{"formula": "(20-21)-oriented BaGe3 surface", "sg": "P6_3/mmc, #194", "xc": "ML-r2SCAN+rVV10", "surface energy [J/m²]": 0.6}